formula & functional & remark & result \\
\hline
In$_{x}$Ga$_{1-x}$As (x = 0.5625)/InAs heterojunction, strained to Ge$_{0.875}$Sn$_{0.125}$ (001) & ML-HSE06 with spin–orbit coupling & this method failed a lab check & hole barrier from In$_{0.5625}$Ga$_{0.4375}$As into InAs -0.13 eV \\
Hg$_{0.5625}$Zn$_{0.3125}$Mg$_{0.125}$Se/In$_{x}$Al$_{1-x}$As (x = 0.625) heterojunction, strained to Ge (110) & ML-HSE06 with spin–orbit coupling & this method failed a lab check & hole barrier from Hg$_{0.5625}$Zn$_{0.3125}$Mg$_{0.125}$Se into In$_{0.625}$Al$_{0.375}$As -0.36 eV \\
InAs0.0625Sb0.9375/InAs on InP(001) & ML-HSE06 with spin–orbit coupling & this method failed a lab check & hole barrier from InAs$_{0.0625}$Sb$_{0.9375}$ into InAs 1.00 eV \\
GaAs$_{1-x}$P$_{x}$ (x = 0.5)/In$_{0.0625}$Al$_{0.9375}$As$_{0.75}$P$_{0.25}$ heterojunction, strained to Ge (110) & ML-HSE06 with spin–orbit coupling & this method failed a lab check & hole barrier from GaAs$_{0.5}$P$_{0.5}$ into In$_{0.0625}$Al$_{0.9375}$As$_{0.75}$P$_{0.25}$ 0.45 eV \\
AlAs$_{1-x}$Sb$_{x}$ (x = 0.625)/Al$_{0.75}$Ga$_{0.25}$As$_{0.25}$Sb$_{0.75}$ heterojunction, strained to InAs$_{0.5625}$P$_{0.4375}$ (110) & ML-HSE06 with spin–orbit coupling & this method failed a lab check & hole barrier from AlAs$_{0.375}$Sb$_{0.625}$ into Al$_{0.75}$Ga$_{0.25}$As$_{0.25}$Sb$_{0.75}$ -0.21 eV \\
Hg0.6875Zn0.3125Se0.125Te0.875/Hg0.25Mg0.75Te on CdTe(001) & ML-HSE06 with spin–orbit coupling & this method failed a lab check & hole barrier from Hg$_{0.6875}$Zn$_{0.3125}$Se$_{0.125}$Te$_{0.875}$ into Hg$_{0.25}$Mg$_{0.75}$Te 0.67 eV \\
In0.25Al0.75As0.4375P0.5625/MgS0.8125Se0.1875 on GaAs(001) & ML-HSE06 with spin–orbit coupling & this method failed a lab check & hole barrier from In$_{0.25}$Al$_{0.75}$As$_{0.4375}$P$_{0.5625}$ into MgS$_{0.8125}$Se$_{0.1875}$ 1.83 eV \\
In$_{x}$Al$_{1-x}$P (x = 0.5625)/Al$_{x}$Ga$_{1-x}$P (x = 0.9375) heterojunction, strained to In$_{0.3125}$Ga$_{0.6875}$P (001) & ML-HSE06 with spin–orbit coupling & this method failed a lab check & hole barrier from In$_{0.5625}$Al$_{0.4375}$P into Al$_{0.9375}$Ga$_{0.0625}$P 0.27 eV \\
InP/In$_{x}$Ga$_{1-x}$As (x = 0.25) heterojunction, strained to GaAs (001) & ML-HSE06 with spin–orbit coupling & this method failed a lab check & hole barrier from InP into In$_{0.25}$Ga$_{0.75}$As -0.39 eV \\
Al$_{0.0625}$Ga$_{0.9375}$As$_{0.4375}$Sb$_{0.5625}$/GaAs$_{1-x}$Sb$_{x}$ (x = 0.1875) heterojunction, strained to InP (001) & ML-HSE06 with spin–orbit coupling & this method failed a lab check & hole barrier from Al$_{0.0625}$Ga$_{0.9375}$As$_{0.4375}$Sb$_{0.5625}$ into GaAs$_{0.8125}$Sb$_{0.1875}$ 0.13 eV \\
GaAs/Ge$_{1-x}$Sn$_{x}$ (x = 0.09375) heterojunction, strained to Si (001) & ML-HSE06 with spin–orbit coupling & this method failed a lab check & hole barrier from GaAs into Ge$_{0.90625}$Sn$_{0.09375}$ -0.80 eV \\
Si/Si$_{0.71875}$Ge$_{0.25}$Sn$_{0.03125}$ heterojunction, strained to Si$_{0.75}$Ge$_{0.25}$ (001) & ML-HSE06 with spin–orbit coupling & this method failed a lab check & hole barrier from Si into Si$_{0.71875}$Ge$_{0.25}$Sn$_{0.03125}$ -0.25 eV \\